Machine-learning estimates, not calculations

orthorhombic Si2N2O, Cl_O-V_N complex by estimated HSE06 → association energy for Cl_O(+1) + v_N(-1) → Cl_O–v_N(0) 1.92 eV
zinc-blende GaAs (F-43m), beryllium at a gallium site next to zirconium on the gallium site by ML-estimated HSE06 → binding energy evaluated at mid-gap 0.31 eV
hafnon (hafnium orthosilicate), defect pair of a vanadium interstitial and a Si-on-Hf antisite by ML-predicted HSE → binding energy of the complex (positive if bound) for (Si(Hf)–vanadium(i))× from Si(Hf)× + vanadium(i)× 2.96 eV
monoclinic HfO2, K replacing a Hf atom paired with Na substituting for Hf by ML-predicted HSE06 → binding energy for K_Hf(-1) + Na_Hf(-3) → K_Hf–Na_Hf(-4) 0.82 eV
hexagonal La2O3, Fe_i interstitial paired with a H_i interstitial by estimated HSE06 → fixed-charge binding energy (q = +4) -0.27 eV
c-Si, Cl on Si's site next to interstitial Cu by surrogate HSE06 → binding energy (positive if they attract) (Cl_Si(+1) + Cu_i(+1) → Cl_Si–Cu_i(+2)) 0.6 eV
HfZrO4 (Pc), Be on Zr's site next to Ca on Zr's site, an ordered alloy by ML-HSE06 → stabilization energy of the pair in Be_Zr(-1) + Ca_Zr(0) → Be_Zr–Ca_Zr(-1) 1.57 eV
4H-SiC (P63mc), Be atom occupying a C site next to O replacing a C atom by ML-estimated HSE06 → binding energy (positive if they attract) (Fermi level at mid-gap) 2.36 eV